Estimates, from a fitted model

compound | ML-estimated fundamental band gap [electron-volts]
Al0.9B0.1HO2 is 7.36
Tl0.414Cu1.656Zn1.06Ge0.86Si0.1Se4 is 1.46
Ca2Mn3Bi10Se20 is 0.52
GaMgS4Y is 3.14
PbSe0.97O0.03 is 0.25
AgMgSbSe3 is 1.30
Cl10HfPb4Se is 3.20
PtSSe is 0.85
BeGe2Rb4Se6 (C2) is 2.41
Ag2ErScSe4 is 1.47
Ga5RbSe12Zn4 is 2.42
SbF5 (antimony pentafluoride) is 6.38
Be2Ge2AsP3 is 1.68
NaTa3O7.95S0.05 is 4.02
SrPd3O3.2S0.8 is 0.32
PdO0.06Se1.94 (Pbca) is 0.58
Rb1.84K0.16O2 is 3.04
GaAs2.9P0.1O9 is 4.62
Zn0.3Ni0.7WF6 is 2.35
Cs0.3Rb1.7ZrBr2Cl4 is 3.79
Cr3Dy2S12 is 1.17
BrPSr2 is 2.27
BBr2NaO3Zn2 is 5.88
Ag10S13Sb4Zn2 is 1.85